According to ML-r2SCAN+rVV10 with HSE06 band edges, Fm-3m Ar(100) on Pnma SrGd2O4(001) (remark: 4f levels left out) has an E_v(film) - E_v(substrate) of -5.0 eV.
According to ML-r2SCAN, the (11-23) face of rhombohedral MgSe6Si2Zn in R3, no. 146 has a surface energy σ of 0.3 J/m^2.
At the ML model of a dielectric-dependent hybrid with spin–orbit coupling level, Sr0.5Pb0.5SnO3/YLuO3 on SrSnO3(001) (remark: this method failed a lab check) shows an E_c(second layer) - E_c(first layer) of 3.2 eV.
At the ML-r2SCAN level, the Cd impurity in Ir at T = 600 K shows a Gibbs free energy of grain boundary segregation of -0.8 eV.
At the ML-r2SCAN level, AgMgHgBiS4 in I-4 (at 300 K) shows a κ_L (isotopically pure) of 0.5 W/m·K.
According to an ML model of the study of a defect (r2SCAN, against HSE06's band edges), interstitial H in Sc2Se3 in Fddd (remark: further charges may be stable) has a defect formation energy at mid-gap under the most favorable growth conditions of 1.4 eV.
According to ML-r2SCAN+rVV10 with HSE06 band edges, R-3m SrSn2As2(0001) on F-43m InP(110) (remark: this method failed a lab check) has an electron barrier height of 0.3 eV.
According to ML-r2SCAN, Hf7TiO16 in I-4m2 has a static k value of 44.
According to ML-r2SCAN, melt-quenched amorphous silicon aluminum oxide (Al/(Si+Al) = 0.19) (remark: a learned potential made the glass) has a formation energy E_f of -2.9 eV per atom.
At the ML-HSE06 with spin–orbit coupling level, the junction between Ga0.3125Al0.6875P and CdS, strained to GaAs (110) (remark: this method failed a lab check) shows an E_c(second layer) - E_c(first layer) of -0.7 eV.
At the ML-r2SCAN level, melt-quenched amorphous TaSiMgON (21 at.% Ta, 10.7 at.% Si, 2.7 at.% Mg, 44 at.% O and 21.7 at.% N) (remark: a learned potential made the glass) shows a predicted electronic band gap taking tail states into account of 2.5 eV.
At the ML-r2SCAN level, melt-quenched amorphous silicon aluminum magnesium oxide (Al/(Si+Al+Mg) = 0.16, Mg/(Si+Al+Mg) = 0.03) (remark: a learned potential made the glass) shows a formation energy E_f of -2.9 eV per atom.
At the ML-r2SCAN level, orthorhombic Ag2Cu in Fddd, no. 70 shows an electron-phonon resistivity at 300 K of 2.6 μΩ·cm.
At the ML-r2SCAN+rVV10 with HSE06 band edges level, V(110) on a BaO-ended cubic perovskite-type BaZrO3(001) substrate shows an electron barrier height of 0.5 eV.
At the ML-PBEsol level, Ba4U4Cu3GeO19 in Imm2 shows an incompressibility of 115 GPa.
At the ML-r2SCAN level, Cd2GaF7 in C2/m shows a predicted electronic band gap of 4.2 eV.
According to ML-r2SCAN+rVV10, trigonal Ga2MgPt2 in P-3m1, no. 164 has a predicted electronic band gap of 0.0 eV.
According to ML-r2SCAN, tetragonal Co5Fe4Ni4Si6 in I41/amd, no. 141 has an incompressibility of 214 GPa.
According to ML-r2SCAN+U, tetragonal Al3Cr3Fe13O38Sr6 in P4/mmm, no. 123 (temp. 300 K) has a κ_L (isotopically pure) of 4 W/m·K.
According to ML-r2SCAN, the (21-30) surface of Tm10C6As5 in P63/mmc has a work function Φ of 3.3 eV.
At the ML-r2SCAN+rVV10 level, amorphous Hf64Si15La11Al10 oxide (remark: a learned potential made the glass) shows a ΔE_f of -3.6 eV per atom.
According to ML-r2SCAN, orthorhombic As4Cs9Na3O16 in Pbca, no. 61 (remark: without LO-TO splitting) has a highest optical phonon frequency at Γ of 832 cm⁻¹.
According to ML-r2SCAN+rVV10, monoclinic C9H10ClNO3 in Cc, no. 9 has an incompressibility of 14 GPa.
According to ML-r2SCAN with HSE06 band edges, Ag on the Bi site (Ag_Bi) in hexagonal AgBiO2 in P63/mmc, no. 194 (at the allowed chemical potentials that minimize its formation energy) (remark: further charges may be stable) has an E_form (E_F at midgap) of 1.2 eV.
According to an ML model of a dielectric-dependent hybrid with spin–orbit coupling, the junction between BiInO3 and Pb0.5Sr0.5TiO3, strained to LaSc0.5In0.5O3 (001) (remark: this method failed a lab check) has an E_c(second layer) - E_c(first layer) of -0.7 eV.
At the ML-r2SCAN level, the (100) face of cubic CCa2N6Tm6 in Fm-3m, no. 225 shows a work function Φ of 2.9 eV.
At the ML-HSE06 level, the (001) face of tetragonal F4FeRb2 in I4/mmm, no. 139 (from the bulk band edges) shows an ionization potential of 3.6 eV.
According to ML-r2SCAN, the (010) surface of MnNi4 in Cmmm has a surface energy σ of 2.4 J/m^2.
At the ML-r2SCAN level, a-Fe–Cr–B (76 at.% Fe, 8 at.% Cr and 16 at.% B) (remark: a learned potential made the glass) shows a mass per unit volume of 7.3 g/cm^3.
According to ML-r2SCAN, hexagonal HfZn2 in P6/mmm, no. 191 has a direction-averaged coefficient of linear thermal expansion (CLTE) at room temperature of 11 ×10⁻⁶ K⁻¹.
At the ML-r2SCAN with HSE06 band edges level, Ru2B3 on Si(001) (remark: this method failed a lab check) shows an electron barrier height of 0.5 eV.
According to ML-HSE06, orthorhombic Ba2CaSi4 in Pmmn, no. 59 has a predicted electronic band gap of 0.0 eV.